{"compound": "Mg2ZnCrN4", "space_group": "Pmn21", "method": "ML-r2SCAN shifted to the HSE06 gap", "RI at 589 nm": 2.84}
{"compound": "BiHgO2Cl", "space_group": "C2/m", "method": "ML-r2SCAN shifted to the HSE06 gap", "RI at 589 nm": 2.33}
{"compound": "Rb3Y3NpS8", "space_group": "R-3m", "method": "ML-r2SCAN+rVV10 shifted to the HSE06 gap", "RI at 589 nm": 2.13}
{"compound": "Ca3Y2S6", "space_group": "C2/m", "method": "ML-r2SCAN shifted to the HSE06 gap", "RI at 589 nm": 2.33}
{"compound": "CuU(PF4)2", "space_group": "P-1", "method": "ML-r2SCAN shifted to the HSE06 gap", "RI at 589 nm": 1.84}
{"compound": "Ag2Ga2SeS3", "space_group": "C2", "method": "ML-r2SCAN shifted to the HSE06 gap", "RI at 589 nm": 2.73}
{"compound": "CaScO2Cl", "space_group": "P4/mmm", "method": "ML-r2SCAN shifted to the HSE06 gap", "RI at 589 nm": 1.87}
{"compound": "LiSbP2O8", "space_group": "P1", "method": "ML-r2SCAN shifted to the HSE06 gap", "RI at 589 nm": 1.66}
{"compound": "Te4H6N6O5", "space_group": "P21", "method": "ML-r2SCAN+rVV10 shifted to the HSE06 gap", "RI at 589 nm": 2.16}
{"compound": "SrGdCuSeS2", "space_group": "Cmcm", "method": "ML-r2SCAN+rVV10 shifted to the HSE06 gap", "RI at 589 nm": 2.64}
{"compound": "Fr2CuFeBr6", "space_group": "I4/mmm", "method": "ML-r2SCAN+rVV10 shifted to the HSE06 gap", "RI at 589 nm": 2.08}
{"compound": "LaWN3", "space_group": "Ama2", "method": "ML-r2SCAN shifted to the HSE06 gap", "RI at 589 nm": 2.96}
{"compound": "In4V2O11", "space_group": "C2", "method": "ML-r2SCAN shifted to the HSE06 gap", "RI at 589 nm": 2.13}
{"compound": "Na2BaPbSb2", "space_group": "P21", "method": "ML-r2SCAN+rVV10 shifted to the HSE06 gap", "RI at 589 nm": 4.08}
{"compound": "Ca14CoZrO16", "space_group": "P42/mmc", "method": "ML-r2SCAN+U shifted to the HSE06 gap", "RI at 589 nm": 1.90}
{"compound": "K3LiCr2O8", "space_group": "P-3m1", "method": "ML-r2SCAN shifted to the HSE06 gap", "RI at 589 nm": 1.96}